Estimated by a model fitted to DFT

ML-estimated HSE06 gives a vacant Hf site paired with a Na atom at an interstitial site in ferroelectric orthorhombic HfO2 a binding energy (positive if they attract) (Fermi level at the conduction band's bottom) of 2.01 eV.
ML-predicted HSE06 predicts that the Cu_Ga-Fe_Ga pair in beta-Ga2O3 (space group C2/m) has a binding energy (attraction positive) for Cu_Ga(-2) + Fe_Ga(0) → Cu_Ga–Fe_Ga(-2) of 0.07 eV.
ML-estimated HSE06 gives Al on Ga's site next to Si on Ga's site in zinc-blende GaAs a binding energy (positive if they attract) (Fermi level at the conduction band's bottom) of -0.02 eV.
estimated HSE06 predicts that a nearest-neighbor pair of Pd replacing a Si atom and C replacing a Si atom in diamond cubic Si has a neutral binding energy of 0.62 eV.
surrogate HSE06 predicts that a C atom at an interstitial site beside Sc at a Zn site in zinc-blende ZnS has a pair binding energy (Sc_Zn(+1) + C_i(+1) → Sc_Zn–C_i(+2)) of -0.05 eV.
ML-HSE06 predicts that the N interstitial next to Sr at a site normally held by In in bixbyite In2O3 has a pair binding energy at total charge -1 of 0.31 eV.
estimated HSE06 gives F at a C site next to Te replacing a Si atom in 4H-SiC (space group P63mc) a binding energy associated with F_C(-1) + Te_Si(0) → F_C–Te_Si(-1) of 2.93 eV.
ML-predicted HSE06 gives the nearest-neighbour configuration of the H interstitial and Mg on the Be sublattice in wurtzite BeO (space group P63mc) a binding energy evaluated at the conduction band's bottom of -0.28 eV.
surrogate HSE06 predicts that the O_Sr-Li_i pair in tetragonal SrTiO3 (space group I4/mcm) has a fixed-charge binding energy for O_Sr(-2) + Li_i(+1) → O_Sr–Li_i(-1) of 0.93 eV.
ML-HSE06 predicts that Ga on O's site next to Sr on Zr's site in baddeleyite (ZrO2) has a fixed-charge binding energy (q = +5) of 1.39 eV.
ML-HSE06 predicts that substitutional B on the Hf site as a nearest neighbour of one W atom in place of a host Hf atom in HfZrO4 (space group Pc) (an ordered alloy) has a binding energy (positive if they attract) (between neutral defects) of 2.89 eV.
estimated HSE06 gives an interstitial N atom in the first coordination shell of a single Si atom replacing Al in α-Al2O3 a binding energy (positive if they attract) (Si_Al(+1) + N_i(+3) → Si_Al–N_i(+4)) of -0.84 eV.
ML-estimated HSE06 gives N on Ge's site next to interstitial F in diamond-cubic Ge (space group Fd-3m) a E_B (neutral) of 1.43 eV.
ML-HSE06 predicts that the Be_Zn-Li_i complex in wurtzite ZnO has an energy lowering upon pairing, Be_Zn(0) + Li_i(+1) → Be_Zn–Li_i(+1) of 0.21 eV.
surrogate HSE06 gives the S_O-V_N pair in orthorhombic Si2N2O a charge-conserving binding energy for S_O(0) + v_N(-2) → S_O–v_N(-2) of 1.02 eV.
ML-predicted HSE06 predicts that a nearest-neighbor pair of Cl substituting for N and an As atom occupying a N site in wurtzite GaN has a binding energy with the Fermi level at mid-gap of 0.03 eV.